Within ML-r2SCAN, the NiCr3Tl4 (1 0 0) surface (P2_1/m) is found to have a surface energy of 0.38 J/m².